{"formula": "Fm-3m CaF2(110) on Fm-3m YB12(110), fit 3", "xc": "ML-r2SCAN+rVV10", "remark": "this method failed a lab check", "work of separation [J/m²]": 1.12}
{"formula": "HoCuS2 (holmium copper sulfide)", "sg": "Pnma", "case": "Zr_Ho center", "xc": "ML-HSE06", "remark": "further charges may be stable; 4f levels left out", "transition level above valence band (+1/0) [eV]": 1.80}
{"formula": "TaB2 (tantalum boride)", "sg": "P6/mmm", "xc": "ML-r²SCAN", "mean linear thermal expansion at 300 K [ppm/K]": 7.1}
{"formula": "Hg0.25Cd0.75Te/Hg0.25Mg0.75Te on In0.875Ga0.125Sb(001)", "xc": "ML-HSE06 + spin-orbit coupling", "remark": "this method failed a lab check", "hole barrier from the first layer into the second [eV]": 0.45}
{"formula": "Ra4MgO5 (radium magnesium oxide)", "sg": "R-3m", "case": "(10-110) surface", "xc": "an ML model of the study of adsorption in HSE06+D4 (starting from r2SCAN's structures)", "adsorption energy of F by HSE06+D4 [eV]": -0.38}
{"formula": "intermetallic YNiIn6", "sg": "P4/mmm", "case": "neutral V_Y center, Y-rich", "xc": "ML-r²SCAN", "formation energy [eV]": 1.74}
{"formula": "LiHSO4", "sg": "P21/c", "case": "(001) surface, from the bulk band edges", "xc": "ML-HSE06", "ionization energy [eV]": 9.11}
{"formula": "TlGdTe2 (thallium gadolinium telluride)", "sg": "R-3m", "xc": "ML-r²SCAN", "shear modulus [GPa]": 19.7}